Estimated by a model fitted to DFT

| crystal | space group | case | method | remark | result |
|---|---|---|---|---|---|
| 4H-SiC | - | pair made of N substituting for Si and Mg substituting for Si | surrogate hybrid DFT (HSE06) | shallow levels aren't counted | transition level below conduction band (+1/0) 2.77 eV |
| MgO | Fm-3m | C on O's site next to Zn on Mg's site | ML-hybrid DFT (HSE06) | shallow levels aren't counted | transition level below conduction band (+2/0) 4.12 eV |
| hexagonal BN | - | pair made of a Co interstitial defect and Ti substituting for B | ML-predicted hybrid DFT (HSE06) | shallow levels aren't counted | transition level below conduction band (0/-1) 0.34 eV |
| m-HfO2 | - | pair made of a Cu interstitial defect and B substituting for Hf | ML-estimated hybrid DFT (HSE06) | shallow levels aren't counted | transition level below conduction band (+2/+1) 4.81 eV |
| O1 Zn1 | - | pair made of a F interstitial defect and I substituting for O | surrogate hybrid DFT (HSE06) | shallow levels aren't counted | transition level below conduction band (+3/+2) 2.46 eV |
| zircon (ZrSiO4) | - | pair made of a Ni interstitial defect and Ca substituting for Zr | surrogate hybrid DFT (HSE06) | shallow levels aren't counted | transition level below conduction band (0/-1) 3.08 eV |
| Al1 N1 | - | pair made of a Li interstitial defect and Nb substituting for Al | ML-predicted hybrid DFT (HSE06) | shallow levels aren't counted | transition level below conduction band (+3/+2) 3.22 eV |
| zinc-blende Si0.5Ge0.5 | F-43m, no. 216 | pair made of O substituting for Si and B substituting for Ge, compositionally ordered alloy | ML-predicted hybrid DFT (HSE06) | shallow levels aren't counted | transition level below conduction band (0/-1) 0.35 eV |
| rhombohedral perovskite LaAlO3 | - | pair made of a C interstitial defect and P substituting for Al | estimated hybrid DFT (HSE06) | shallow levels aren't counted | transition level below conduction band (+4/+3) 3.33 eV |
| alpha-quartz SiO2 | P3221, no. 154 | pair made of a Cu interstitial defect and Mg substituting for Si | surrogate hybrid DFT (HSE06) | shallow levels aren't counted | transition level below conduction band (+1/0) 5.35 eV |
| α-Al2O3 | R-3c, no. 167 | pair made of Hf substituting for Al and As substituting for Al | ML-hybrid DFT (HSE06) | shallow levels aren't counted | transition level below conduction band (-2/-3) 0.56 eV |
| Hf1 O4 Si1 | I41/amd, no. 141 | pair made of a Ni interstitial defect and a Mn interstitial defect | ML-hybrid DFT (HSE06) | shallow levels aren't counted | transition level below conduction band (+4/+3) 5.52 eV |
| Ga1 In1 O4 Zn1 | P2/m, no. 10 | pair made of Y substituting for Ga and Ta substituting for Zn, compositionally ordered alloy | estimated hybrid DFT (HSE06) | shallow levels aren't counted | transition level below conduction band (+2/+1) 0.25 eV |
| bixbyite In2O3 | - | pair made of Na substituting for In and N substituting for O | surrogate hybrid DFT (HSE06) | shallow levels aren't counted | transition level below conduction band (+2/+1) 1.21 eV |
| fluorite CaF2 | - | pair made of Si substituting for Ca and Re substituting for Ca | ML-predicted hybrid DFT (HSE06) | shallow levels aren't counted | transition level below conduction band (+3/+1) 3.65 eV |
| HfZrO4 | Pc | Ta on Hf's site next to W on Hf's site, an ordered alloy | ML-hybrid DFT (HSE06) | shallow levels aren't counted | transition level below conduction band (0/-1) 0.95 eV |
| tetragonal GeO2 | - | pair made of a Cr interstitial defect and Ti substituting for Ge | ML-hybrid DFT (HSE06) | shallow levels aren't counted | transition level below conduction band (+3/+2) 2.44 eV |
| rutile SnO2 | P42/mnm | La on Sn's site next to Y on Sn's site | ML-hybrid DFT (HSE06) | shallow levels aren't counted | transition level below conduction band (-1/-2) 1.34 eV |
| monoclinic ZrO2 | P21/c | Ag on Zr's site next to interstitial N | surrogate hybrid DFT (HSE06) | shallow levels aren't counted | transition level below conduction band (+1/0) 4.01 eV |
| tetragonal SrTiO3 | - | pair made of W substituting for Ti and Fe substituting for Sr | ML-hybrid DFT (HSE06) | shallow levels aren't counted | transition level below conduction band (+3/+2) 1.99 eV |
| cubic Y2O3 | Ia-3, no. 206 | pair made of Zr substituting for Y and K substituting for Y | ML-hybrid DFT (HSE06) | shallow levels aren't counted | transition level below conduction band (-1/-2) 0.06 eV |
| Si | - | pair made of a Cu interstitial defect and substitutional As | ML-predicted hybrid DFT (HSE06) | shallow levels aren't counted | transition level below conduction band (+2/+1) 0.57 eV |